Machine-learning estimates, not calculations

Formula, Theory, Remark, Work of separation [J/m²]
film of Pt(001) on HfGeO4(001) (scheelite type), ML-estimated r2SCAN+rVV10, this method failed a lab check: a work of adhesion's change between two substrates, 0.95
LaPt2(111) (Fd-3m) grown on Ba2MgWO6(111) (Fm-3m), ML-estimated r2SCAN+rVV10, this method failed a lab check: work of separation, 2.72
Ba3SnO(100) (Pm-3m) grown on YMg(110) (Pm-3m), ML-estimated r2SCAN+rVV10, -, 1.41
PdHg(110) (P4/mmm) grown on PbF2(111) (Fm-3m), ML-estimated r2SCAN+rVV10, this method failed a lab check: work of separation, 0.45
Pb(111) (Fm-3m) grown on InP(100) (F-43m), ML-estimated r2SCAN+rVV10, this method failed a lab check: work of separation, 1.21
TaAs(101) (I41md) grown on TaSe3(001) (P21/m), ML-estimated r2SCAN+rVV10, -, 1.09
YCu5(0001) (P6/mmm) grown on VB2(10-12) (P6/mmm), ML-estimated r2SCAN+rVV10, -, 3.48
Cd2GeAs4(100) (Pnma) grown on KErTe2(0001) (R-3m), ML-estimated r2SCAN+rVV10, -, 0.33
Mn5Ge3(10-10) (P63/mcm) grown on PbS(100) (Fm-3m), ML-estimated r2SCAN+rVV10, this method failed a lab check: work of separation, 1.01
LaMg(110) (Pm-3m) grown on YGa2(10-11) (P6/mmm), ML-estimated r2SCAN+rVV10, -, 1.96
Mo3Si(100) (Pm-3n) grown on IrO2(110) (P42/mnm), ML-estimated r2SCAN+rVV10, -, 3.65
NbSi2(0001) (P6222) grown on Au(110) (Fm-3m), ML-estimated r2SCAN+rVV10, -, 2.79
Dy(0001) (P63/mmc) grown on RbYS2(10-11) (R-3m), ML-estimated r2SCAN+rVV10, this method failed a lab check: work of separation, 0.85
RhTe(10-10) (P63/mmc) grown on CuInS2(110) (I-42d), ML-estimated r2SCAN+rVV10, this method failed a lab check: work of separation, 0.8
CaZn2As2(10-11) (P-3m1) grown on TlBiS2(10-11) (R-3m), ML-estimated r2SCAN+rVV10, -, 0.67
CaO(100) (Fm-3m) grown on NaI(100) (Fm-3m), ML-estimated r2SCAN+rVV10, -, 0.29
OsAl2(110) (I4/mmm) grown on Ge(100) (Fd-3m), ML-estimated r2SCAN+rVV10, -, 2.53
BaSiF6(10-10) (R-3m) grown on ZrO2(100) (Pca21), ML-estimated r2SCAN+rVV10, -, 0.59
Li3Sb(100) (Fm-3m) grown on MgO(100) (Fm-3m), ML-estimated r2SCAN+rVV10, -, 0.74
ZrO2(11-1) (P21/c) grown on Ge2ON2(110) (Cmc21), ML-estimated r2SCAN+rVV10, -, 1.53
Bi2GeO5(100) (Cmc21) grown on BaMgF4(010) (Cmc21), ML-estimated r2SCAN+rVV10, -, 0.72
ScSi(010) (Cmcm) grown on NdMg2(111) (Fd-3m), ML-estimated r2SCAN+rVV10, -, 1.77
Li(100) (Im-3m) grown on SrS(100) (Fm-3m), ML-estimated r2SCAN+rVV10, this method failed a lab check: work of separation, 0.54
InGaN2(010) (Pmc21) [wurtzite (10-10)] grown on BaI2(101) (Pnma), ML-estimated r2SCAN+rVV10, -, 0.78
PtCoO2(0001) (R-3m) grown on Ba3SiO5(001) (I4/mcm), ML-estimated r2SCAN+rVV10, this method failed a lab check: work of separation, 1.56
Be(0001) (P63/mmc) grown on Ta2N(11-2-1) (P-31m), ML-estimated r2SCAN+rVV10, -, 3.79
NbAu2(10-11) (P6/mmm) grown on PbSb2O6(10-12) (P-31m), ML-estimated r2SCAN+rVV10, this method failed a lab check: work of separation, 2.1
R-3m PtCoO2(0001) on R-3m TlBiS2(0001), ML-estimated r2SCAN+rVV10, this method failed a lab check: work of separation, 1.33
Rb3AuO(110) (Pm-3m) grown on Gd2O3(110) (Ia-3), ML-estimated r2SCAN+rVV10, -, 1.64
Sb(0001) (R-3m) grown on YAg(111) (Pm-3m), ML-estimated r2SCAN+rVV10, -, 2.19
Nb(110) (Im-3m) grown on Re(0001) (P63/mmc), ML-estimated r2SCAN+rVV10, -, 5.26
P-3m1 NiTe2(0001) on I4/mmm Y2BiO2(101), ML-estimated r2SCAN+rVV10, -, 0.91